Estimated by a model fitted to DFT

| Compound | Case | Theory | Remark | Result |
|---|---|---|---|---|
| silicon | Lu_Si-Si_i complex | ML-estimated HSE06 | shallow levels aren't counted | +3/+1 transition level relative to the CBM (downward) 0.95 eV |
| 3C-SiC | vacant Si site in the first coordination shell of a single P atom replacing Si | surrogate HSE06 | shallow levels aren't counted | energy of the +1/0 transition below the conduction band bottom 1.5 eV |